Estimates, from a fitted model

# ML-estimated bandgap [eV]; ML-estimated modulus of rigidity [GPa]; ML-estimated fusion temperature [K]; ML-estimated volume per atom [Å³/atom]; ML-estimated Debye θ [K]
Ga0.14In0.86As: 0.50, 30.3, 1160, 27.1, 250
As2Se0.08O4.92: 3.71, 49.4, 1038, 12.43, 451
EuBiAgSe3: 0.93, 19.8, 1173, 26.7, 171
TlTbS2: 1.98, 26.6, 1587, 26.0, 209
K0.97Cs0.03BS2: 3.53, 7.3, 791, 24.8, 212
Al0.09Ga2.91AsSe3: 1.91, 26.8, 1283, 24.0, 258
TiCa2O3F2: 3.50, 43.1, 1701, 12.90, 471
TiCoLu2O6: 2.01, 80, 2037, 11.35, 436
Cd0.9Mn0.1F2: 5.98, 30.4, 1216, 13.19, 312
Bi8Rb2Se3: 0.42, 11.4, 752, 34.7, 122
Fe2Sr2Se5O14: 2.66, 24.4, 1059, 14.62, 306
Zr0.85Fe0.17Ge0.15Se2 [P-3m1]: 0.67, 26.2, 1506, 23.3, 234
HgCs4I6: 3.32, 4.72, 730, 48.9, 84.9
Cd0.91Zn0.09Te [F-43m, no. 216]: 1.57, 14.8, 1273, 32.8, 164
V2Se4O11: 2.33, 24.3, 926, 13.79, 317
Sr0.9Eu0.1Mn2Sb2: 0.58, 24.4, 1453, 28.2, 227
SbOsO: 1.11, 108, 1719, 15.16, 383
GeTeWO7: 3.83, 35.3, 1101, 13.40, 321
Tl3AsTe3: 0.80, 5.7, 573, 32.5, 98.0
GeSbS3: 1.91, 14.6, 817, 24.3, 219
CaSb2O4: 3.29, 19.2, 1107, 17.13, 260
KTe3Ag5 [P4_2/mnm, no. 136]: 0.62, 11.5, 1052, 26.0, 141
BaMg6Al6Se16: 3.41, 21.8, 1325, 24.2, 249
MnBi2S4: 0.82, 17.5, 1101, 24.1, 190
GaNb4Se7.8S0.2: 0.11, 37.6, 1590, 21.7, 252
NdRbSi0.7Ge0.3S4: 3.43, 15.8, 1329, 26.0, 228
ScAlSnO4: 3.28, 58, 1592, 12.66, 476
LiNO2: 3.13, 14.8, 524, 11.09, 359
K0.25Li1.75Ti6O13: 3.47, 56, 1663, 12.16, 563
LiB3P2S10: 3.36, 11.6, 742, 20.9, 268
Lu1.9Sn0.1S3: 2.76, 33.8, 1880, 23.5, 269
Cs2SeBr6 (cesium hexabromoselenate): 2.19, 7.1, 899, 34.1, 125